Calculated results with some random noise added

According to approximate HSE06, Ga substituting for Si paired with B substituting for C in 4H-SiC has a binding energy (positive if they attract) (between neutral defects) of 1.3 eV.